Throughout this document, values are a machine-learned model's estimates of what the named functional would produce, not calculations or measurements. Some random noise has been added.

In the case of the F_i defect in the interfacial region of V3Ge/Ge(110) (remark: an idealized interface), the segregation energy (dopant energy at the best interface site minus that inside the semiconductor) from ML-r2SCAN is -1.2 eV.
Entry for one Au atom in an interstitial position adjacent to the Pd_Ge substitutional defect in SiGe: ML-HSE06 pair dissociation energy (energy needed to split the neutral pair into isolated neutral defects) = about 2.30 eV.
The neutral complex binding energy obtained with ML-HSE06 for Cr at a site normally held by Si directly beside the Au_i defect in SiGe is about 2.4 eV.
Based on ML-HSE06, the complex binding energy (sum of the two neutral formation energies minus that of the neutral pair) for a single Ru atom replacing Si in the first coordination shell of a single Al atom replacing Ge in SiGe, ordered as zinc blende (the real alloy is random) is estimated at 0.3 eV.
Turning to Os(0001) on delafossite-type PdCoO2(01-12) with F at a dose of 1.0e15 cm^-2 where the two meet (remark: not checked against measurements), the ML-r2SCAN relaxed interfacial work of separation amounts to 0.91 J/m2.
The ML-HSE06 prediction for the neutral complex binding energy of a defect pair in α-Al2O3 with Si at a site normally held by O next to the Sb-on-O substitution is about 2.0 eV.
